Rough figures, taken from calculations and perturbed at random

wurtzite AlN, argon interstitial migration, q=0; approximate HSE06 (remark: r2SCAN's barrier changed by +0.46 eV from the smaller supercell to the larger, so it may not be converged in the cell's size); migration barrier within the (0 0 1) plane: 1.23 eV
cubic Sc2O3, scandium vacancy neighboring a magnesium atom occupying a scandium lattice site; approximate HSE06 (remark: Mg_Sc–v_Sc(+2) can rearrange into a lower defect; the host may rearrange around Mg_Sc–v_Sc(+2); Mg_Sc–v_Sc(+1) can rearrange into a lower defect; the host may rearrange around Mg_Sc–v_Sc(+1)); (+2/+1) CTL above the VBM: 0.65 eV
β-Ga2O3 in C2/m, Ti on Ga's site next to a vacancy of O; approximate HSE06; (+1/0) CTL above the VBM: 3.44 eV
wurtzite GaN, gallium vacancy neighboring an arsenic atom occupying a nitrogen lattice site; approximate HSE06 (remark: As_N–v_Ga can rearrange into a lower defect); (-2/-3) CTL above the VBM: 2.37 eV